Properties predicted by machine learning (not simulated directly):

ML-r²SCAN run on BaTi4S8 (space group R-3m, No. 166) finished: plasma frequency = 2.19 eV
an ML model of an optimally tuned hybrid with spin-orbit coupling run on Na3LiBe2F8 (space group C2/c, No. 15) finished: predicted band gap = 11.26 eV
ML-r2SCAN with HSE06's shift run on Ag-Nb-Ge-Sb amorphous alloy (25 at.% Nb, 24 at.% Ge and 14 at.% Sb, balance Ag) (remark: a learned potential made the glass; this method failed a lab check) finished: predicted Tauc gap = 1.65 eV
ML-HSE06 with spin–orbit coupling run on Ge/Zn0.4375Cd0.5625Se on Si(001) (remark: this method failed a lab check) finished: hole barrier from the first layer into the second = 1.31 eV
ML-r2SCAN with HSE06's shift run on Si0.64Ti0.36Ox glass (remark: a learned potential made the glass; this method failed a lab check) finished: predicted Tauc gap = 4.73 eV
ML-r²SCAN run on Mg2Cu on Ge(111) finished: interface energy = 0.39 J/m²
ML-r2SCAN+rVV10 with HSE06 band edges run on antifluorite K2Te, sodium substitutional on potassium (Na_K), at the chemical potential limit most favorable to the defect (remark: further charges may be stable) finished: formation energy with Fermi level in mid gap = 0.12 eV
ML-r2SCAN with hybrid band edges run on a-Tb0.6Ga0.4O1.5 on Si (remark: a learned potential made the glass; this method failed a lab check; 4f levels left out) finished: electron barrier = 1.03 eV